Surrogate-model predictions

1. zinc-blende ZnS (F-43m), V_{Zn}-mediated Hf_{Zn} diffusion, q = 0: surrogate HSE06 hybrid DFT migration barrier 1.69 eV
2. wurtzite AlN (P6_3mc), interstitial Ar (Ar_{i}) diffusion, q = 0: estimated r2SCAN meta-GGA migration barrier 0.99 eV